Estimated by a model fitted to DFT

{"compound": "V₃Si(100) grown on CoSi₂(111)", "method": "surrogate r²SCAN+rVV10", "work of separation per unit area [J m⁻²]": 4}
{"compound": "ZnGeP₂(101) grown on Gd₃NbO₇(111)", "method": "surrogate r²SCAN+rVV10", "work of separation per unit area [J m⁻²]": 1.2}
{"compound": "ZrGe₂(021) grown on Dy(101̄0)", "method": "surrogate r²SCAN+rVV10", "work of separation per unit area [J m⁻²]": 2.7}
{"compound": "Pd(111) in contact with HfGeO₄(001) (scheelite type)", "method": "surrogate r²SCAN+rVV10", "remark": "this method failed a lab check: a work of adhesion's change between two substrates", "interface separation energy [J m⁻²]": 1.1}
{"compound": "Fm-3m PbTe(110) on Fm-3m NaCl(100)", "method": "surrogate r²SCAN+rVV10", "work of separation per unit area [J m⁻²]": 0.3}
{"compound": "Ti₂AlN(101̄0) grown on GeS(100)", "method": "surrogate r²SCAN+rVV10", "remark": "this method failed a lab check: work of separation", "work of separation per unit area [J m⁻²]": 0.9}
{"compound": "Ti₂GaC(0001) grown on IrSi(010)", "method": "surrogate r²SCAN+rVV10", "work of separation per unit area [J m⁻²]": 5.1}
{"compound": "V₅Si₃(100) grown on SrCaGe(100)", "method": "surrogate r²SCAN+rVV10", "remark": "this method failed a lab check: work of separation", "work of separation per unit area [J m⁻²]": 1.9}
{"compound": "Bi₂O₂Se(112) grown on Sr₄P₂O(110)", "method": "surrogate r²SCAN+rVV10", "work of separation per unit area [J m⁻²]": 1}
{"compound": "P63/mcm Hf5Ge3(10-10) on Pnnm RuSb2(110)", "method": "surrogate r²SCAN+rVV10", "remark": "this method failed a lab check: work of separation", "work of separation per unit area [J m⁻²]": 2.7}
{"compound": "TaNi₃(010) grown on RbSmSe₂(101̄4)", "method": "surrogate r²SCAN+rVV10", "remark": "this method failed a lab check: work of separation", "work of separation per unit area [J m⁻²]": 2}
{"compound": "ZnP₂(001) grown on Y₃GaO₆(110)", "method": "surrogate r²SCAN+rVV10", "work of separation per unit area [J m⁻²]": 0.8}
{"compound": "PrScO₃(100) grown on CdZnTe₂(100) [zincblende (110)]", "method": "surrogate r²SCAN+rVV10", "work of separation per unit area [J m⁻²]": 0.6}
{"compound": "AlB₂(101̄1) grown on NiS(112̄0)", "method": "surrogate r²SCAN+rVV10", "work of separation per unit area [J m⁻²]": 2}
{"compound": "Fe₂O₃(101̄1) grown on BaGeF₆(011̄2)", "method": "surrogate r²SCAN+rVV10", "work of separation per unit area [J m⁻²]": 0.6}
{"compound": "NbB(001) grown on CoSi₂(111)", "method": "surrogate r²SCAN+rVV10", "work of separation per unit area [J m⁻²]": 3.4}
{"compound": "Rh₂P(110) grown on Ti(101̄1)", "method": "surrogate r²SCAN+rVV10", "work of separation per unit area [J m⁻²]": 4.6}
{"compound": "Ni₃Sn₄(100) grown on Mo(100)", "method": "surrogate r²SCAN+rVV10", "work of separation per unit area [J m⁻²]": 4.3}
{"compound": "Er₂O₂Se(0001) grown on cubic GaN(111)A", "method": "surrogate r²SCAN+rVV10", "work of separation per unit area [J m⁻²]": 2.2}
{"compound": "P42/mnm SnO2(100) on Fm-3m BaS(100)", "method": "surrogate r²SCAN+rVV10", "work of separation per unit area [J m⁻²]": 0.7}
{"compound": "Fd-3m Si(111) on P-3m1 Mg3Sb2(0001)", "method": "surrogate r²SCAN+rVV10", "work of separation per unit area [J m⁻²]": 1.5}
{"compound": "F-43m ZnS(110) on Cmcm La3TaO7(001)", "method": "surrogate r²SCAN+rVV10", "work of separation per unit area [J m⁻²]": 1.1}
{"compound": "Nb(110) in contact with SrMoO₄(001) (scheelite type)", "method": "surrogate r²SCAN+rVV10", "remark": "this method failed a lab check: a work of adhesion's change between two substrates", "interface separation energy [J m⁻²]": 1.9}
{"compound": "Ni(001) in contact with HfSiO₄(101) (zircon type)", "method": "surrogate r²SCAN+rVV10", "remark": "this method failed a lab check: a work of adhesion's change between two substrates", "interface separation energy [J m⁻²]": 1.5}
{"compound": "Pd₂Si(0001) grown on WSi₂(101)", "method": "surrogate r²SCAN+rVV10", "work of separation per unit area [J m⁻²]": 3.1}
{"compound": "Fe₂B(101) grown on Zr₅Al₃C(101̄0)", "method": "surrogate r²SCAN+rVV10", "work of separation per unit area [J m⁻²]": 3.5}
{"compound": "Nb(110) grown on NiS(022̄1)", "method": "surrogate r²SCAN+rVV10", "work of separation per unit area [J m⁻²]": 4.1}
{"compound": "NiAs(101̄0) grown on Y₂C(101̄4)", "method": "surrogate r²SCAN+rVV10", "work of separation per unit area [J m⁻²]": 2.9}
{"compound": "LaRh(010) grown on CaMg₂Sb₂(0001)", "method": "surrogate r²SCAN+rVV10", "remark": "this method failed a lab check: work of separation", "work of separation per unit area [J m⁻²]": 1.2}
{"compound": "Ca₃WO₆(010) grown on LaCrO₃(100)", "method": "surrogate r²SCAN+rVV10", "work of separation per unit area [J m⁻²]": 3}
{"compound": "CuAu₃(100) grown on LiTl(100)", "method": "surrogate r²SCAN+rVV10", "work of separation per unit area [J m⁻²]": 2.1}
{"compound": "Ni₃S₂(101̄1) grown on KMgH₃(110)", "method": "surrogate r²SCAN+rVV10", "remark": "this method failed a lab check: work of separation", "work of separation per unit area [J m⁻²]": 1.1}